Rough figures, taken from calculations and perturbed at random

[approximate HSE06] 2H-molybdenum(IV) sulfide, nitrogen–rhenium defect pair (N_S–Re_Mo) (remark: the donor level of Re_Mo is probably too deep): binding energy (positive if they attract) (between neutral defects) = 0.69 eV
[approximate HSE06] wurtzite GaN [P63mc], Fe on Ga's site next to Si on Ga's site: binding energy (positive if they attract) (Fe_Ga(0) + Si_Ga(+1) → Fe_Ga–Si_Ga(+1)) = -0.24 eV
[approximate HSE06] zinc(II) oxide, aluminum–sodium defect pair (Al_Zn–Na_Zn) (remark: a level of Na_Zn may be missing): binding energy (positive if they attract) (Al_Zn(+1) + Na_Zn(-1) → Al_Zn–Na_Zn(0)) = -0.01 eV
[approximate HSE06] beta-gallia [C2/m], zirconium–oxygen defect pair (Zr_Ga–Oᵢ): binding energy (positive if they attract) (Zr_Ga(+1) + O_i(-2) → Zr_Ga–O_i(-1)) = 2.16 eV
[approximate HSE06] 2H-tungsten disulphide, carbon–molybdenum defect pair (C_S–Mo_W): binding energy (positive if they attract) (C_S(-1) + Mo_W(0) → C_S–Mo_W(-1)) = -0.02 eV
[approximate HSE06] HfO2 [Pca21], Al on Hf's site next to La on Hf's site: binding energy (positive if they attract) (Al_Hf(-1) + La_Hf(-1) → Al_Hf–La_Hf(-2)) = 0.24 eV
[approximate HSE06] corundum (aluminium oxide), carbon–carbon defect pair (C_O–C_O) (remark: C_O–C_O(-4) may not be converged; a level of C_O–C_O may be missing): binding energy (positive if they attract) (Fermi level at the conduction band's bottom) = -0.11 eV
[approximate HSE06] cubic scandium(III) oxide, aluminum–aluminum defect pair (Al_Sc–Al_Sc): binding energy (positive if they attract) (between neutral defects) = -0.05 eV
[approximate HSE06] alpha-SnO [P4/nmm], In on Sn's site next to N on O's site: binding energy (positive if they attract) (between neutral defects) = -0.06 eV
[approximate HSE06] A-type lanthanum(III) oxide, hafnium–oxygen defect pair (Hf_La–Oᵢ): binding energy (positive if they attract) (Fermi level at mid-gap) = 1.27 eV
[approximate HSE06] 3C-silicon carbide, nitrogen–hydrogen defect pair (N_C–Hᵢ): binding energy (positive if they attract) (between neutral defects) = 2.01 eV
[approximate HSE06] monoclinic ordered Hf₀.₅Zr₀.₅O₂ [Pc], lanthanum–lanthanum defect pair (La_Zr–La_Zr), alloy in an ordered configuration: binding energy (positive if they attract) (Fermi level at mid-gap) = 0.1 eV